Estimated by a model fitted to DFT

cubic PtAl(111) grown on tetragonal PtS(100) was studied in ML-predicted r²SCAN+rVV10 (remark: this method failed a lab check: work of separation), where its work of separation equals 2.42 J/m².
Within ML-predicted r²SCAN+rVV10, Rh(001) on Ta-ended TaN(10−11) (tungsten carbide structure) (remark: this method has passed no lab check, and failed one on pairs that react) is found to have a work of separation of 5.37 J/m².